Values estimated by a neural network for real and hypothetical materials (not first-principles results).

According to ML-r²SCAN+rVV10 with HSE06 band edges, the RbTbS2(10-14) [R-3m]/ScPtSb(100) [F-43m] heterojunction (remark: 4f levels left out) has an Ev(RbTbS2) - Ev(ScPtSb) of -2.75 eV. According to ML-r²SCAN+rVV10 with HSE06 band edges, Pm-3m PbTiO3(110) on Pnma La2TiO5(100) has an Ev(PbTiO3) - Ev(La2TiO5) of 0.99 eV. At the ML-r²SCAN+rVV10 with HSE06 band edges level, the CdO(100) [Fm-3m]/MgSnO3(010) [Pnma] heterojunction shows an Ev(CdO) - Ev(MgSnO3) of 0.57 eV. According to ML-r²SCAN+rVV10 with HSE06 band edges, the BaAu2P4(001) [Fddd]/SiS2(010) [Ibam] heterojunction has an Ev(BaAu2P4) - Ev(SiS2) of 2.21 eV.